compound	method	valence offset (film less substrate) [eV]
barium peroxide (001) on Rb2HgO2(001)	ML-r2SCAN+rVV10 with HSE06 band edges	-0.65